Machine-learning estimates, not calculations

Formula	Method	Work of separation [J/m^2]
TiRe(111) grown on α-W(111)	ML-estimated r²SCAN+rVV10	8.57
LaRh(111) grown on YGe(111)	ML-estimated r²SCAN+rVV10	1.9
HfC(100) grown on VB(010)	ML-estimated r²SCAN+rVV10	3.86
PrH$_2$(110) grown on LiPb(11$\bar{2}$0)	ML-estimated r²SCAN+rVV10	0.94